Estimates, from a fitted model

# ML-estimated band-gap energy [eV]
Li2CaSnS4: 2.99
Cd3NbAsI8: 1.30
Sn3AgK3S8: 2.25
In2Se2.91Te0.09: 1.65
BaSrV2O7: 3.12
Zn2B3Ta3O14: 4.43
Sr4Sb3Se8Cl: 1.38
PdS0.9Se0.1: 0.84